compound & symmetry & method & position of the strongest infrared absorption band [1/cm] \\
\hline
tetragonal HfSr$_{2}$Ge$_{8}$O$_{20}$ & I422 & ML-r2SCAN meta-GGA & 762 \\
SrYbF5 & C2/c & ML-r2SCAN meta-GGA & 309 \\